Approximate values from a learned model for materials that may not exist (not first-principles results):

When C12H20CuN12K2O18 (space group P-1, No. 2) is calculated with ML-r2SCAN+rVV10, the glass limit of κ_lat is 1.14 W/mK.
We ran ML-r2SCAN on GeMoRu2Br2O8 (space group P-3m1) and found that its glass limit of κ_lat is 0.792 W/mK.
When Rh1 Si1 V1 (space group Pnma, No. 62) is calculated with ML-r2SCAN (remark: probably metallic, and in good metals electrons carry most of the heat), the glass limit of κ_lat is 1.36 W/mK.
When Ti4Ni3Rh (space group Pmmm) is calculated with ML-r2SCAN (remark: probably metallic, and in good metals electrons carry most of the heat), the glass limit of κ_lat is 1.08 W/mK.
We ran ML-r2SCAN+rVV10 on Ca1 Cl4 K1 Tl1 (space group P1, No. 1) and found that its glass limit of κ_lat is 0.363 W/mK.
When Al5 Cu1 W2 (space group P4/mmm, No. 123) is calculated with ML-r2SCAN (remark: probably metallic, and in good metals electrons carry most of the heat), the glass limit of κ_lat is 1.31 W/mK.
We ran ML-r2SCAN on Sc2ZrLaSn2In3 (space group Amm2) (remark: probably metallic, and in good metals electrons carry most of the heat) and found that its glass limit of κ_lat is 0.596 W/mK.
When S4 Sn1 Sr2 (space group P63/m, No. 176) is calculated with ML-r2SCAN+rVV10, the glass limit of κ_lat is 0.518 W/mK.
When C2 Ca5 S1 (space group Cm, No. 8) is calculated with ML-r2SCAN (remark: probably metallic, and in good metals electrons carry most of the heat), the glass limit of κ_lat is 0.614 W/mK.
When Mg5 Mn1 Pd1 (space group P1, No. 1) is calculated with ML-r2SCAN (remark: probably metallic, and in good metals electrons carry most of the heat), the glass limit of κ_lat is 0.819 W/mK.
We ran ML-r2SCAN+rVV10 on Ba1 Ge4 Mo1 P6 (space group P21/m, No. 11) and found that its glass limit of κ_lat is 0.801 W/mK.
We ran ML-r2SCAN on Ag1 Cu1 Mn1 O7 Te1 (space group P-6m2, No. 187) and found that its glass limit of κ_lat is 1.12 W/mK.
We ran ML-r2SCAN on Ba1 Co1 Cu1 Ge2 (space group P-4m2, No. 115) (remark: probably metallic, and in good metals electrons carry most of the heat) and found that its glass limit of κ_lat is 0.646 W/mK.
We ran ML-r2SCAN on Mg1 N2 Ni2 (space group I4/mmm, No. 139) (remark: probably metallic, and in good metals electrons carry most of the heat) and found that its glass limit of κ_lat is 1.53 W/mK.
When Ca1 Pt2 Ti2 (space group I4mm, No. 107) is calculated with ML-r2SCAN (remark: probably metallic, and in good metals electrons carry most of the heat), the glass limit of κ_lat is 0.674 W/mK.
We ran ML-r2SCAN on Al2 Ir3 Sr1 (space group P212121, No. 19) (remark: probably metallic, and in good metals electrons carry most of the heat) and found that its glass limit of κ_lat is 0.793 W/mK.
When O6 Sc1 Sr2 V1 (space group I4/m, No. 87) is calculated with ML-r2SCAN+U, the glass limit of κ_lat is 1.65 W/mK.
We ran ML-r2SCAN+rVV10 on Al3 Ga4 In1 P8 (space group I-42d, No. 122) and found that its glass limit of κ_lat is 1.03 W/mK.
We ran ML-r2SCAN on Zr24TiBi3O4 (space group R3) (remark: probably metallic, and in good metals electrons carry most of the heat) and found that its glass limit of κ_lat is 0.770 W/mK.
When Ga1 H20 N24 Na1 (space group I-42m, No. 121) is calculated with ML-r2SCAN+rVV10, the glass limit of κ_lat is 1.02 W/mK.
When Au9 Ca1 In6 Sr1 (space group I4/m, No. 87) is calculated with ML-r2SCAN (remark: probably metallic, and in good metals electrons carry most of the heat), the glass limit of κ_lat is 0.352 W/mK.
We ran ML-r2SCAN on Au1 Co1 Ge2 La1 N2 (space group P4/nmm, No. 129) (remark: probably metallic, and in good metals electrons carry most of the heat) and found that its glass limit of κ_lat is 0.90 W/mK.
We ran ML-r2SCAN on Al11 Br1 Cu2 Fe8 Pd6 (space group P2/m, No. 10) (remark: probably metallic, and in good metals electrons carry most of the heat) and found that its glass limit of κ_lat is 1.03 W/mK.
We ran ML-r2SCAN on O3 W2 (space group I4/mmm, No. 139) (remark: probably metallic, and in good metals electrons carry most of the heat) and found that its glass limit of κ_lat is 1.26 W/mK.
When C2 Ni1 Y1 (space group Amm2, No. 38) is calculated with ML-r2SCAN (remark: probably metallic, and in good metals electrons carry most of the heat), the glass limit of κ_lat is 1.63 W/mK.
We ran ML-r2SCAN on Gd8HfTe3IrSe3 (space group R-3) (remark: probably metallic, and in good metals electrons carry most of the heat) and found that its glass limit of κ_lat is 0.477 W/mK.
When Mn1 Nb5 O4 Ru10 (space group P4/m, No. 83) is calculated with ML-r2SCAN (remark: probably metallic, and in good metals electrons carry most of the heat), the glass limit of κ_lat is 1.38 W/mK.
We ran ML-r2SCAN on As1 Cu1 La2 O5 (space group Cmc21, No. 36) and found that its glass limit of κ_lat is 0.87 W/mK.
We ran ML-r2SCAN on SrPd3Si (space group P4/nmm) (remark: probably metallic, and in good metals electrons carry most of the heat) and found that its glass limit of κ_lat is 0.719 W/mK.
We ran ML-r2SCAN on Sr4Mn2O (space group I4/mmm) (remark: probably metallic, and in good metals electrons carry most of the heat) and found that its glass limit of κ_lat is 0.498 W/mK.
We ran ML-r2SCAN on Ge5 Mn7 Sn2 Y3 (space group P4/nmm, No. 129) (remark: probably metallic, and in good metals electrons carry most of the heat) and found that its glass limit of κ_lat is 0.800 W/mK.
When Al1 Ga2 Zr1 (space group P4/mmm, No. 123) is calculated with ML-r2SCAN (remark: probably metallic, and in good metals electrons carry most of the heat), the glass limit of κ_lat is 0.90 W/mK.